Values estimated by a neural network for possibly hypothetical materials (not first-principles results):

[ML-r2SCAN+rVV10 with HSE06 band edges] Cu(001) coating on ScN(001) (rock salt type): n-SBH = -0.18 eV
[ML-r2SCAN+rVV10 with HSE06 band edges] Mo(110) coating on HfGeO4(112) (scheelite type): n-SBH = 2.30 eV
[ML-r2SCAN+rVV10 with HSE06 band edges] Cu(001) coating on LiCl(001) (rock salt type): n-SBH = 3.75 eV
[ML-r2SCAN+rVV10 with HSE06 band edges] Pt(001) coating on NaCl(110) (rock salt type): n-SBH = 3.14 eV
[ML-r2SCAN+rVV10 with HSE06 band edges] Pb(111) coating on In2O3(0001) (corundum structure): n-SBH = -0.31 eV
[ML-r2SCAN+rVV10 with HSE06 band edges] Au(001) on CaO(001) (rock salt structure): n-SBH = 3.43 eV
[ML-r2SCAN+rVV10 with HSE06 band edges] Rh(001) coating on PbF2(110) (fluorite type): n-SBH = 2.70 eV
[ML-r2SCAN+rVV10 with HSE06 band edges] La(111) coating on Ca-terminated CaZrO3(010) (orthorhombic perovskite type): n-SBH = 0.84 eV
[ML-r2SCAN+rVV10 with HSE06 band edges] K(110) on BeO(11−20) (wurtzite structure): n-SBH = 3.15 eV
[ML-r2SCAN+rVV10 with HSE06 band edges] Cu(001) on CaCO3(10−14) (calcite structure): n-SBH = 3.50 eV
[ML-r2SCAN+rVV10 with HSE06 band edges] Mo(110) coating on CaF2(111) (fluorite type): n-SBH = 3.23 eV
[ML-r2SCAN+rVV10 with HSE06 band edges] Sn(100) on SnO2(101) (rutile structure): n-SBH = -0.24 eV
[ML-r2SCAN+rVV10 with HSE06 band edges] Pd(111) on Li2CO3(001) (zabuyelite structure): n-SBH = 4.56 eV
[ML-r2SCAN+rVV10 with HSE06 band edges] TiAl(101) on Nb2O5(100) (B-type pentoxide structure): n-SBH = 0.33 eV
[ML-r2SCAN+rVV10 with HSE06 band edges] Cu(001) coating on Mg2SiO4(100) (olivine type): n-SBH = 3.30 eV
[ML-r2SCAN+rVV10 with HSE06 band edges] Al3Sc(111) coating on CaF2(110) (fluorite type): n-SBH = 3.26 eV
[ML-r2SCAN+rVV10 with HSE06 band edges] W(110) on InTaO4(010) (wolframite structure): n-SBH = 1.16 eV
[ML-r2SCAN+rVV10 with HSE06 band edges] Ir(111) coating on NaTaO3(010) (orthorhombic perovskite type): n-SBH = 0.99 eV
[ML-r2SCAN+rVV10 with HSE06 band edges] Mo(110) on Pb-ended PbTiO3(100) (tetragonal perovskite structure): n-SBH = 0.69 eV
[ML-r2SCAN+rVV10 with HSE06 band edges] RuAl(110) on B2O3(01−11) (trigonal boria structure): n-SBH = 3.31 eV
[ML-r2SCAN+rVV10 with HSE06 band edges] Cd(0001) coating on SrO(110) (rock salt type): n-SBH = 1.53 eV
[ML-r2SCAN+rVV10 with HSE06 band edges] Fe(110) coating on SrF2(110) (fluorite type): n-SBH = 3.24 eV
[ML-r2SCAN+rVV10 with HSE06 band edges] NiAl(110) coating on TiO2(001) (anatase structure): n-SBH = 0.11 eV
[ML-r2SCAN+rVV10 with HSE06 band edges] Re(0001) coating on Mg-terminated KMgF3(001) (cubic perovskite type): n-SBH = 4.68 eV
[ML-r2SCAN+rVV10 with HSE06 band edges] Sr(111) coating on Ta3N5(110) (pseudobrookite type): n-SBH = 0.13 eV
[ML-r2SCAN+rVV10 with HSE06 band edges] Ni(001) coating on Bi2O3(010) (bismite type): n-SBH = 1.26 eV
[ML-r2SCAN+rVV10 with HSE06 band edges] Y(0001) on LaAlO3(10−10) (rhombohedral perovskite structure): n-SBH = 1.01 eV
[ML-r2SCAN+rVV10 with HSE06 band edges] Sn(100) coating on Na2O(111) (antifluorite type): n-SBH = 2.13 eV
[ML-r2SCAN+rVV10 with HSE06 band edges] Ni(111) on BaWO4(001) (scheelite structure): n-SBH = 2.07 eV
[ML-r2SCAN+rVV10 with HSE06 band edges] Re(0001) coating on LiF(001) (rock salt type): n-SBH = 6.38 eV
[ML-r2SCAN+rVV10 with HSE06 band edges] Cu(001) on CaF2(110) (fluorite structure): n-SBH = 4.24 eV
[ML-r2SCAN+rVV10 with HSE06 band edges] Pt3Sn(111) coating on NaTaO3(010) (orthorhombic perovskite type): n-SBH = 0.94 eV